Estimated by a model fitted to DFT

We ran ML-estimated HSE06 on a Zr_Si substitution beside sodium in place of one silicon atom in α-quartz SiO2 (remark: shallow levels aren't counted) and found that its -2/-3 level, VBM-referenced is 4.25 eV.
We ran surrogate HSE06 on substitutional bismuth on the carbon sublattice next to zinc on the silicon site in 4H-SiC (P63mc) (remark: shallow levels aren't counted) and found that its transition level above valence band (+2/+1) is 0.1 eV.
When the Li interstitial with a single Na atom replacing Ga as its nearest neighbour in hexagonal GaN is calculated with surrogate HSE06 (remark: shallow levels aren't counted), the +1/0 transition level relative to the CBM (downward) is 2.99 eV.
We ran estimated HSE06 on Se_O–V_O pair, q = +2 in rock-salt MgO and found that its migration barrier is 2.79 eV.
We ran surrogate HSE06 on the N vacancy immediately neighbouring an interstitial Fe atom in BN (F-43m) and found that its binding energy of the 0 complex is 4.34 eV.
We ran ML-estimated HSE06 on the first-neighbour pair formed by the Li_i defect and N substituting for Ge in germanium and found that its binding energy for N_Ge(-1) + Li_i(+1) → N_Ge–Li_i(0) is 0.98 eV.
We ran ML-estimated HSE06 on Si occupying one O site with Li at an interstitial site as its nearest neighbour in monoclinic Ga2O3 (remark: shallow levels aren't counted) and found that its +5/+3 level, VBM-referenced is 1.76 eV.
When the interstitial Ga atom with charge +3 in orthorhombic Si2N2O is calculated with surrogate r2SCAN, the migration barrier is 0.79 eV.
We ran surrogate HSE06 on substitutional N on the As sublattice beside La in place of one B atom in zinc-blende BAs and found that its binding energy of the pair in charge state 0 is 1.43 eV.
We ran ML-predicted HSE06 on W on the Hf sublattice and the C-on-O substitution side by side in HfO2 (Pca21) (remark: shallow levels aren't counted) and found that its +8/+6 charge-state transition energy above the VBM is 1.6 eV.
We ran ML-HSE06 on vanadium in an interstitial position complexed with a substitutional silicon impurity at the aluminum site in zinc-blende AlAs (remark: shallow levels aren't counted) and found that its ε(+3/+2) − E_v is 0.27 eV.
We ran ML-r2SCAN on migration of interstitial silicon in InGaZnO4 (P2/m) (ordered crystalline, charge +2) and found that its rate-limiting migration barrier is 1.35 eV.
When the Zn vacancy paired with a Co_i interstitial in zinc-blende ZnS is calculated with surrogate HSE06, the charge-conserving binding energy for v_Zn(-1) + Co_i(+1) → v_Zn–Co_i(0) is 2.31 eV.
When an extra Te atom between lattice sites paired with a single Zn atom replacing Cd at nearest-neighbour distance in zinc-blende CdTe is calculated with ML-estimated HSE06 (remark: shallow levels aren't counted), the +2/+1 level below the conduction band minimum is 1.36 eV.
We ran ML-estimated r2SCAN on the interstitial H atom in charge state -1 in InP (zinc-blende) and found that its kinetic barrier to long-range diffusion is 1.1 eV.
When F-site Cl with an adjacent F vacancy [+1] in fluorite CaF2 is calculated with ML-estimated HSE06, the migration barrier is 1.62 eV.
We ran ML-HSE06 on Pt on interstitial sites carrying total charge +1 in ZrO2 (P21/c) (monoclinic) and found that its long-range migration barrier is 2.87 eV.
When interstitially diffusing Fe, q = 0 in SnO2 (P42/mnm) (rutile) is calculated with ML-predicted r2SCAN, the rate-limiting migration barrier is 0.42 eV.
We ran estimated HSE06 on a vacant Ge site beside a Sn atom occupying a Ge site in SiGe, ordered as zinc blende (the real alloy is random) and found that its binding energy (positive if they attract) (between neutral defects) is 0.46 eV.
When the nearest-neighbour pair of Br substituting for N and the O_N substitutional defect in wurtzite AlN is calculated with ML-estimated HSE06, the complex binding energy with E_F at the valence band's top is -0.89 eV.
When a complex of gallium replacing an aluminum atom and tin replacing an aluminum atom in α-Al2O3 is calculated with surrogate HSE06, the fixed-charge binding energy for Ga_Al(0) + Sn_Al(+1) → Ga_Al–Sn_Al(+1) is 0.03 eV.
We ran estimated HSE06 on a single Pd atom replacing Si adjacent to Au on the Si sublattice in c-Si (remark: shallow levels aren't counted) and found that its thermodynamic +1/0 level above the valence band is 0.33 eV.
We ran ML-estimated HSE06 on a Zr vacancy beside Sr substituting for Hf in Hf0.5Zr0.5O2 in hafnia's polar orthorhombic form, with Hf and Zr in alternate (001) planes and found that its binding energy (positive if they attract) (Sr_Hf(0) + v_Zr(0) → Sr_Hf–v_Zr(0)) is 1.81 eV.
When the complex formed by a phosphorus-on-silicon substitution and an interstitial vanadium atom in hafnon (HfSiO$_4$) is calculated with ML-DFT-HSE06, the E$_b$ for P$_\text{Si}$ (q = +1) + vanadium$_\text{i}$ (q = +2) ⇌ (P$_\text{Si}$–vanadium$_\text{i}$) (q = +3) (energy cost of separating the pair) is -0.66 eV.